At the ML-hybrid DFT (HSE06) level, amorphous (SiO2)0.8(MgO)0.174(Y2O3)0.026 (remark: a learned potential made the glass) shows an estimated band gap including tail states of 5.7 eV.

According to ML-r²SCAN+D3, amorphous As19O81 (at.%) (remark: a learned potential made the glass) has an estimated E_g excluding tail states of 3.2 eV.

At the ML-hybrid DFT (HSE06) level, amorphous As25Sb75 (at.%) (remark: a learned potential made the glass) shows an estimated E_g excluding tail states of 1.3 eV.

At the ML-DFT (r2SCAN) level, amorphous Si₀.₉₅Ti₀.₀₅OxNy (N/(N+O) = 0.21) (remark: a learned potential made the glass) shows an estimated band gap including tail states of 2.4 eV.

At the ML-r²SCAN+D3 level, amorphous As16Sb37Se30S17 (at.%) (remark: a learned potential made the glass) shows an estimated E_g excluding tail states of 1.4 eV.

According to ML-r²SCAN+D3, amorphous Ge14Sb3S83 (at.%) (remark: a learned potential made the glass) has an estimated E_g excluding tail states of 2.3 eV.

At the ML-r²SCAN+D3 level, amorphous Ge40Sb6Se54 (remark: a learned potential made the glass) shows an estimated E_g excluding tail states of 1.5 eV.

According to ML-DFT (r2SCAN), amorphous Si61Al39 oxynitride with 33% N (remark: a learned potential made the glass) has an estimated band gap including tail states of 3.6 eV.

According to ML-DFT (r2SCAN), amorphous Si64Ta36 oxynitride with 23% N (remark: a learned potential made the glass) has an estimated band gap including tail states of 2.6 eV.

At the ML-hybrid DFT (HSE06) level, amorphous Ta0.56Si0.44O1.923N0.238 (remark: a learned potential made the glass) shows an estimated band gap including tail states of 4.0 eV.

According to ML-DFT (r2SCAN), amorphous (SiO2)0.724(La2O3)0.149(MgO)0.126 (remark: a learned potential made the glass) has an estimated band gap including tail states of 4.5 eV.

At the ML-hybrid DFT (HSE06) level, amorphous Ga3Ge8As10Se79 (at.%) (remark: a learned potential made the glass) shows an estimated E_g excluding tail states of 2.2 eV.

According to ML-hybrid DFT (HSE06), amorphous Al0.37Si0.32Y0.19Ti0.12O0.933N0.525 (remark: a learned potential made the glass) has an estimated band gap including tail states of 3.5 eV.

According to ML-r²SCAN+D3, amorphous Sb17Te67Se16 (at.%) (remark: a learned potential made the glass) has an estimated E_g excluding tail states of 0.9 eV.

At the ML-hybrid DFT (HSE06) level, amorphous Ge44Te56 (remark: a learned potential made the glass) shows an estimated E_g excluding tail states of 1.2 eV.

According to ML-r²SCAN+D3, amorphous As26Si12Te58Se4 (remark: a learned potential made the glass) has an estimated E_g excluding tail states of 1.1 eV.

According to ML-r²SCAN+D3, amorphous Ge9As49Te42 (at.%) (remark: a learned potential made the glass) has an estimated E_g excluding tail states of 1.1 eV.

At the ML-hybrid DFT (HSE06) level, amorphous As14Sb11S75 (at.%) (remark: a learned potential made the glass) shows an estimated E_g excluding tail states of 2.4 eV.

According to ML-hybrid DFT (HSE06), amorphous Ga21Sb13Te9S57 (at.%) (remark: a learned potential made the glass) has an estimated E_g excluding tail states of 2.0 eV.

According to ML-DFT (r2SCAN), amorphous (SiO2)0.742(La2O3)0.132(Ta2O5)0.107(Al2O3)0.019 (remark: a learned potential made the glass) has an estimated band gap including tail states of 4.2 eV.

According to ML-hybrid DFT (HSE06), amorphous Ge34As13Se53 (at.%) (remark: a learned potential made the glass) has an estimated E_g excluding tail states of 2.0 eV.

According to ML-hybrid DFT (HSE06), amorphous Ta2O5-doped SiO2 (2 mol% Ta2O5) (remark: a learned potential made the glass) has an estimated band gap including tail states of 6.2 eV.

At the ML-r²SCAN+D3 level, amorphous Ga85Sb15 (at.%) (remark: a learned potential made the glass) shows an estimated E_g excluding tail states of 1.5 eV.

At the ML-hybrid DFT (HSE06) level, amorphous Si0.63Sc0.37O1.606N0.14 (remark: a learned potential made the glass) shows an estimated band gap including tail states of 4.8 eV.